Estimated by a model fitted to DFT

crystal  method  remark  result
TaO₂(100) covered by NbO(110)  ML-r2SCAN+rVV10  -  work of separation per unit area 1.4 J/m2
Fm-3m PtIn2(110) on P42/nmc ZrO2(100)  ML-r2SCAN+rVV10  this method failed a lab check: work of separation  work of separation per unit area 0.79 J/m2
ZnSb₂O₆(100) covered by LuPd(100)  ML-r2SCAN+rVV10  this method failed a lab check: work of separation  work of separation per unit area 4.76 J/m2
Y₃Ge₅(001) covered by YPt₃(100)  ML-r2SCAN+rVV10  -  work of separation per unit area 4.49 J/m2
TiAlN₂(001) [rock salt (100)] covered by LaZn(100)  ML-r2SCAN+rVV10  -  work of separation per unit area 2.13 J/m2
MgWO₄(1̄11)/Ga(010) interface  ML-r2SCAN+rVV10  this method failed a lab check: a work of adhesion's change between two substrates  interface separation energy 0.67 J/m2
AgAlS₂(110) covered by NdCd(110)  ML-r2SCAN+rVV10  this method failed a lab check: work of separation  work of separation per unit area 1.51 J/m2
P21/c Pt5Se4(001) on Fm-3m NiSi2(110)  ML-r2SCAN+rVV10  -  work of separation per unit area 1.62 J/m2